Calculated results with some random noise added

According to approximate HSE06, the first-neighbour pair formed by S at a site normally held by O and C substituting for O in monoclinic HfO2 in P21/c (remark: a level of C_O–S_O may be missing) has a thermodynamic charge transition level (+1/0) from the valence band of 3.04 eV. At the approximate HSE06 level, gallium on the silicon site next to silicon at a carbon site in 4H-SiC in P63mc (remark: Ga_Si–Si_C(+5) can rearrange into a lower defect; Ga_Si–Si_C(+5) may not be converged; Ga_Si–Si_C(+1) can rearrange into a lower defect; Ga_Si–Si_C can rearrange into a lower defect) shows a thermodynamic +5/+1 level above the valence band of 0.16 eV. At the approximate HSE06 level, the F interstitial immediately neighbouring one Ca atom in place of a host Ga atom in wurtzite GaN (remark: Ca_Ga–F_i(+1) can rearrange into a lower defect; Ca_Ga–F_i(0) can rearrange into a lower defect; Ca_Ga–F_i can rearrange into a lower defect) shows an energy of the +1/0 transition above the valence band top of 0.12 eV. According to approximate HSE06, Zr in place of one Al atom next to a N vacancy in wurtzite AlN in P63mc (remark: Zr_Al–v_N(+4) may not be converged; at or just beyond a band edge in HSE06) has a location of ε(+4/+3) above the valence band edge of -0.18 eV. According to approximate HSE06, the V_O defect as a nearest neighbour of Si at a site normally held by Hf in hafnon, HfSiO4 has a +2/0 level relative to the VBM of 3.87 eV. At the approximate HSE06 level, substitutional C on the N sublattice beside substitutional B on the N sublattice in bulk hexagonal BN shows a -1/-2 ionization level above the VBM of 4.91 eV. According to approximate HSE06, Zn substituting for Si immediately neighbouring a single Fe interstitial in silicon (remark: at or just beyond a band edge in HSE06) has a +1/0 thermodynamic level (from VBM) of -0.22 eV. At the approximate HSE06 level, Ca on the Al sublattice with one Cl atom in place of a host O atom as its nearest neighbour in α-Al2O3 (remark: Ca_Al–Cl_O(-2) has rearranged away from the named sites; the host may rearrange around Ca_Al–Cl_O(-2); at or just beyond a band edge in HSE06) shows a E(0/-2) − E_VBM of 8.4 eV. According to approximate HSE06, a carbon atom occupying an oxygen site paired with zirconium at a gallium site in β-Ga2O3 has a thermodynamic charge transition level (+1/-1) from the valence band of 2.9 eV. At the approximate HSE06 level, a complex of C at an O site and S substituting for O in low quartz (SiO2) (remark: the host may rearrange around C_O–S_O(+2)) shows a transition level above valence band (+2/+1) of 1.71 eV. According to approximate HSE06, As on C's site next to interstitial H in diamond has a thermodynamic charge transition level (+1/0) from the valence band of 2.21 eV. According to approximate HSE06, C on O's site next to interstitial H in bixbyite In2O3 has a E(+1/-1) − E_VBM of 2.43 eV.